# Values estimated by a neural network for real and hypothetical materials (not simulated directly)

Calculations on Mg₅Ga₄Bi (space group P4/mmm) with ML-r²SCAN yield an interband ε2 (3 eV) of 13.
Calculations on Ba₅Sb₃Te (space group I4/mcm) with ML-r²SCAN+rVV10 yield an interband ε2 (3 eV) of 9.
With ML-r²SCAN, we obtain for Y₂Ti₆GaNi₃H₄Ir₄ (space group P2/m) an interband ε2 (3 eV) of 18.
Calculations on SrAu₂As₂ (space group P2₁/m) with ML-r²SCAN yield an interband ε2 (3 eV) of 12.
Calculations on Sm₂GaGe₃ (space group Cm) with ML-r²SCAN yield an interband ε2 (3 eV) of 18.
With ML-r²SCAN, we obtain for Nb7VMo2W10 (space group P3m1) an interband ε2 (3 eV) of 20.
With ML-r²SCAN, we obtain for Ca₅Mg₅ZnCu₁₂ (space group P-4m2) an interband ε2 (3 eV) of 4.4.
Calculations on MgZnHg₄ (space group I-4) with ML-r²SCAN yield an interband ε2 (3 eV) of 8.